compound  space group  system  method  result
BaYMg12Hg  Amm2  -  ML-r2SCAN+rVV10  formation energy from the elements -0.07 eV/atom
Ca3BeAs7PPt12  No. 148  neutral As vacancy, in the arsenic-rich limit  ML-r2SCAN  formation enthalpy 1.37 eV